Estimates for ideal, clean interfaces

P63/mmc WB2(0001) on Fm-3m TiC(100) by surrogate r²SCAN+rVV10 → work of separation 4.69 J m-2
tetragonal RuO2(101) grown on rhombohedral LaCuO2(11-20) by surrogate r²SCAN+rVV10 (remark: this method failed a lab check: work of separation) → work of separation 0.98 J m-2
cubic Cu(111) grown on W(100) (Pm-3n) by surrogate r²SCAN+rVV10 → work of separation 4.38 J m-2
cubic TmIn3(110) grown on tetragonal Sn(100) by surrogate r²SCAN+rVV10 → work of separation 1.45 J m-2
tetragonal TiAl3(001) grown on cubic Co2FeAl(100) by surrogate r²SCAN+rVV10 → work of separation 5.55 J m-2
Zr(0001)/PbWO4(001) (scheelite type) by surrogate r²SCAN+rVV10 (remark: this method failed a lab check: a work of adhesion's change between two substrates) → work of separation 2.49 J m-2
tetragonal Th2N2Te(101) grown on rhombohedral BaSiF6(11-20) by surrogate r²SCAN+rVV10 → work of separation 0.56 J m-2
cubic TiW(111) [bcc (111)] grown on cubic ZrRu(110) by surrogate r²SCAN+rVV10 → work of separation 3.82 J m-2
monoclinic TaS3(10-1) grown on SiC(110) (F-43m) by surrogate r²SCAN+rVV10 (remark: this method failed a lab check: work of separation) → work of separation 0.42 J m-2
orthorhombic Ca2SnO4(010) grown on cubic GaN(111)A by surrogate r²SCAN+rVV10 → work of separation 2.75 J m-2
cubic ZrRu(110) grown on cubic MgSe2(110) by surrogate r²SCAN+rVV10 (remark: this method failed a lab check: work of separation) → work of separation 2.75 J m-2
cubic Nb3Au(100) grown on cubic HfN(100) by surrogate r²SCAN+rVV10 → work of separation 2.92 J m-2
Co(0001) on TaN(001) (rock salt structure) by surrogate r²SCAN+rVV10 (remark: this method has passed no lab check, and failed one on pairs that react) → work of separation 3.92 J m-2
tetragonal In(110) grown on cubic Mo(110) by surrogate r²SCAN+rVV10 → work of separation 2.81 J m-2
orthorhombic CsS(010) grown on tetragonal CuPN2(100) by surrogate r²SCAN+rVV10 → work of separation 0.87 J m-2
orthorhombic CuSe2(010) grown on cubic Ti2C(111) by surrogate r²SCAN+rVV10 → work of separation 4.18 J m-2
cubic MgTe2(100) grown on cubic K2PtCl6(100) by surrogate r²SCAN+rVV10 → work of separation 0.25 J m-2
Pm-3m MgAg(110) on Pm-3m KMgH3(110) by surrogate r²SCAN+rVV10 (remark: this method failed a lab check: work of separation) → work of separation 0.81 J m-2
cubic FeRh(100) grown on rhombohedral Ni3C(11-23) by surrogate r²SCAN+rVV10 → work of separation 4.71 J m-2
P63/mmc Ti2GaN(0001) on P213 CoSi(100) by surrogate r²SCAN+rVV10 → work of separation 4.64 J m-2
tetragonal Pt3Ge(101) grown on rhombohedral Bi2GeTe4(0001) by surrogate r²SCAN+rVV10 (remark: this method failed a lab check: work of separation) → work of separation 1.07 J m-2
cubic YPt2(111) grown on cubic ScB12(111) by surrogate r²SCAN+rVV10 → work of separation 4.8 J m-2
cubic CdS(110) grown on HfO2(110) (Pca21) by surrogate r²SCAN+rVV10 → work of separation 0.98 J m-2
tetragonal TaO2(100) grown on rhombohedral Al2O3(0001) by surrogate r²SCAN+rVV10 (remark: this method failed a lab check: work of separation) → work of separation 0.87 J m-2
hexagonal WN(0001) grown on cubic Na2Te(110) by surrogate r²SCAN+rVV10 (remark: this method failed a lab check: work of separation) → work of separation 1.26 J m-2
Pmmn Ag3Sn(001) on Cmcm InBr(010) by surrogate r²SCAN+rVV10 (remark: this method failed a lab check: work of separation) → work of separation 0.51 J m-2
cubic Y2C3(100) grown on cubic UO3(100) by surrogate r²SCAN+rVV10 (remark: this method failed a lab check: work of separation) → work of separation 3.04 J m-2
cubic YbPd(111) grown on rhombohedral Fe2O3(01-12) by surrogate r²SCAN+rVV10 (remark: this method failed a lab check: work of separation) → work of separation 2.1 J m-2
Pnma ZrPtGe(001) on I41/amd Sn(100) by surrogate r²SCAN+rVV10 → work of separation 2.21 J m-2
trigonal CaCd2Sb2(0001) grown on cubic CdS(110) by surrogate r²SCAN+rVV10 → work of separation 0.63 J m-2
R3m NiS(02-21) on Pm-3m SrMg(110) by surrogate r²SCAN+rVV10 → work of separation 2.52 J m-2
triclinic HfZrO4(110) [baddeleyite (110)] grown on rhombohedral LaCuO2(11-20) by surrogate r²SCAN+rVV10 → work of separation 1.52 J m-2